Surrogate-model predictions

## SiO2 (P3221), Se migration by the vacancy mechanism, α-quartz, on O's site, paired with a vacancy of O, charge 0
estimated r2SCAN results
rate-limiting migration barrier: 4.83 eV

## wurtzite GaN (P63mc), single C atom replacing N and N at a site normally held by Ga side by side
ML-HSE06 results
binding energy (positive if they attract) (between neutral defects): 3.04 eV

## 4H-SiC, complex of substitutional antimony on the carbon sublattice and a Fe_i interstitial
surrogate HSE06 results
complex binding energy with E_F at mid-gap: -0.31 eV

## ZnO, +2 state of Fe_i, wurtzite
surrogate r2SCAN results
long-range migration barrier: 0.83 eV

## wurtzite AlN, Ga_Al substitution next to a H atom at an interstitial site
ML-HSE06 results
binding energy of the pair in charge state -1: 0.06 eV

## α-Al2O3, complex of a K_Al substitution and an oxygen atom at an interstitial site
surrogate HSE06 results
complex binding energy with E_F at the conduction band's bottom: -0.44 eV

## hexagonal GeO2, Zn on the Ge sublattice paired with Si substituting for O at nearest-neighbour distance
ML-predicted HSE06 results
energy gain upon Si_O(0) + Zn_Ge(-2) → Si_O–Zn_Ge(-2): 0.7 eV

## monoclinic HfO2, interstitial N as a nearest neighbour of Sn at a site normally held by Hf
ML-HSE06 results
binding energy of the pair in charge state +2: 0.3 eV